| Crystal | Space group | Case | Method | Remark | Result |
|---|---|---|---|---|---|
| ReSi on a-HfO₂ | - | - | ML-r²SCAN | a learned potential made the glass; this method failed a lab check | gate electrode EWF 3.94 eV |
| O3 Ti1 Tl1 | No. 62 | neutral vacant O site, oxygen chemical potential at its upper limit | ML-r2SCAN+U | - | E_f 0.87 eV |
| (1 1 2)-oriented Ca1 Pd2 Tm2 surface | No. 139 | - | ML-r²SCAN | - | vacuum work function 3.17 eV |
| Be2 C2 Ta1 | No. 164 | - | ML-r²SCAN | - | elastic shear modulus 237 GPa |
| amorphous Zr59B41 | - | - | ML-r²SCAN | a learned potential made the glass | per-atom formation energy -0.34 eV per atom |
| C1 O7 Ta2 | No. 2 | - | ML-HSE | - | estimated electronic band gap 4.16 eV |
| Ba2 Ni1 O2 Rb2 Se2 | No. 139 | - | ML-r²SCAN | - | hole mass 3.5 m0 |
| Hf1 Pt1 Te1 | No. 63 | - | ML-r2SCAN+rVV10 | - | ħω_p 2.96 eV |
| Cd4 Cs2 O15 V4 | No. 15 | - | ML-r²SCAN | - | hole mass 6.0 m0 |
| film of Rh (001) on RuB₂ (210) | - | - | ML-r2SCAN+rVV10 | this method failed a lab check | interfacial work of separation 4.48 J/m2 |
| FeTeI bilayer | - | - | ML-r2SCAN+rVV10 | this method failed a lab check | work of adhesion 0.268 J/m2 |
| (112̄0)-oriented Cu13 Ga13 Gd3 Pd2 Sc3 surface | No. 156 | - | ML-r²SCAN | - | vacuum work function 4.21 eV |
| monolayer α-In2Se3 (tetrahedral In down) on Au(100) | - | - | ML-r2SCAN+rVV10 with HSE06 band edges | this method failed a lab check | Schottky barrier Φn 0.42 eV |
| Cs4 Cu1 F22 Ta3 | No. 2 | - | ML-r2SCAN+rVV10 | - | elastic shear modulus 7.4 GPa |
| Na5 S6 Sb1 Se2 W1 | No. 6 | vacant Na site | ML-r2SCAN with HSE06 band edges | further charges may be stable | ε(−/0) − Ev 0.83 eV |
| Bi1 Ca1 F1 | No. 129 | - | ML-r2SCAN+rVV10 | - | enthalpy of formation -2.37 eV per atom |